Rough figures, taken from calculations and perturbed at random

Diffusion of interstitial hafnium in monoclinic ZrO$_2$ (+4 charge state) was studied in approximate DFT (r2SCAN), where its migration energy barrier along the [1 0 0] direction equals 2.34 eV.